Bi2 Ca6 Si1 [P$\bar{6}$2m], neutral V$_{\mathrm{Ca}}$ center, μ_Ca at the Ca-rich limit
functional: ML-r2SCAN+rVV10
formation enthalpy: 1.07 eV

LaCo3Ga2 [P63/mmc]
functional: ML-r2SCAN, from the Fermi surface
⟨ω$_p$⟩: 3.36 eV

Fm-3m Pd(100) on P-3m1 BaMg2Bi2(10-11)
functional: ML-r2SCAN+rVV10 with HSE06 band edges
remark: this method failed a lab check
electron injection barrier: 0.44 eV

Mo4 Nb2 O13 [P6$_3$]
functional: ML-r2SCANh
predicted energy band gap: 1.43 eV

Ag1 Ni2 Sc5 (100) [I4/mcm]
functional: ML-r²SCAN
surface energy per unit area: 1.33 J/m²

Cr1 Mg1 O6 Sr2 [Fm$\bar{3}$m]
functional: ML-r²SCAN
average electron effective mass: 1.47 m₀

Br1 Cl1 F2 Pb3 S1 (201) [Cm]
functional: ML-r2SCAN+rVV10
ionization potential (IP): 6.03 eV

β-Ga$_2$O$_3$ (100) with a WIr overlayer
functional: ML-r²SCAN
interfacial energy per unit area (γ$_{int}$): 2.39 J/m²

amorphous Te$_4$S
functional: ML-HSE06
remark: a learned potential made the glass
predicted bandgap energy with band tails omitted: 1.19 eV

Ga1 N1 Sc3 [Cmcm]
functional: ML-r²SCAN
ΔH$_f$: -1.19 eV atom⁻¹

calcium tellurate [P2$_1$], neutral V$_{\mathrm{O}}$ center, μ_O at the O-rich limit
functional: ML-r²SCAN
formation enthalpy: 1.63 eV

Li$_3$Sb (110)/NaScO$_2$ (10$\bar{1}$4), coincidence cell 2
functional: ML-r2SCAN+rVV10
remark: this method failed a lab check
W$_{sep}$: 0.66 J/m²

B3 Hf6 N9 Zr7 [P$\bar{4}$3m]
functional: ML-r²SCAN
bulk modulus: 237 GPa

Cu2 Hg1 Se4 Si1 [Pmn2$_1$], La$_{\mathrm{Hg}}$ center
functional: ML-r2SCAN with HSE06 band edges
remark: further charges may be stable
(+1/0) donor level above the valence band: 1.04 eV

amorphous SiO$_2$/HfO$_2$ stack with an oxide layer whose cations are 75% cerium and 25% tungsten
functional: ML-r²SCAN
remark: a learned potential made the glass; this method failed a lab check; the HfO2 is largely crystalline
ΔV$_{th}$: -0.487 V

As2 Mg1 Mn2 [P$\bar{3}$m1]
functional: ML-r2SCAN, quasi-harmonic to first order
mean linear thermal expansion coefficient at 300 K from r2SCAN: 15.0 ppm/K

NaCa2PuO6 [P21/c], (11-3) surface, from the bulk band edges
functional: ML-r²SCAN
ionization potential (IP): 6.44 eV

Si (111) with a Ta$_2$Co overlayer, with segregated W
functional: ML-r2SCAN with HSE06 band edges
remark: this method failed a lab check
electron injection barrier: 0.53 eV

Ba2 N3 V1 [Cmce], Si$_{\mathrm{V}}$ center
functional: ML-HSE06
remark: further charges may be stable
acceptor ionization energy (0/-1): 0.55 eV

Ru2B3 on Si(110), with segregated Sn
functional: ML-r2SCAN with HSE06 band edges
remark: this method failed a lab check
electron injection barrier: 0.46 eV

Ba2 Ge2 Si1 (20$\bar{1}$) [C2/m]
functional: ML-r²SCAN
fluorine adsorption energy calculated with the r²SCAN functional: -2.25 eV

Co1 Cr1 Rb8 Se8 (010) [Cc]
functional: ML-r²SCAN
ionization potential (IP): 3.13 eV

Ni1 S6 Ta2 [C2/m]
functional: ML-r2SCAN+rVV10
predicted energy band gap: 0.00 eV

Sb11Te2Pd9Ru4 [Cmcm], (100) surface
functional: ML-RPBE
DFT (RPBE) adsorption energy for H*: -0.06 eV

Ca2 Li10 O12 Zn5 (110) [I4$_1$]
functional: ML-r²SCAN
ionization potential (IP): 4.47 eV

Bi1 Li3 Se6 Y2 [C2/m], As$_{\mathrm{Se}}$ center
functional: ML-DD-RSH-CAM
remark: further charges may be stable
(+1/0) donor level above the valence band: 0.63 eV

Hg24 Mg7 Mn1 Se32 [Cm]
functional: ML-r2SCAN+rVV10
predicted energy band gap: 0.13 eV

As10 Cd2 In4 Si3 Sr1 [P$\bar{1}$], As$_{\mathrm{i}}$ center
functional: ML-r2SCAN with HSE06 band edges
remark: further charges may be stable
acceptor ionization energy (0/-1): 0.63 eV

Be1 Ge1 Sb2 (102) [I$\bar{4}$2d]
functional: ML-r2SCAN+rVV10
surface energy per unit area: 0.90 J/m²

amorphous Al–Ge–O (29.4 at.% Al, 8.8 at.% Ge and 61.8 at.% O)
functional: ML-r2SCAN+rVV10
remark: a learned potential made the glass
mass density (ρ): 3.63 g/cm3

C8 In3 Zr4 [Fm$\bar{3}$m]
functional: ML-r²SCAN
predicted energy band gap: 0.00 eV

ordered Mg$_{0.5}$Hg$_{0.5}$Te (110) [P$\bar{4}$m2]
functional: ML-r²SCAN
surface energy per unit area: 0.25 J/m²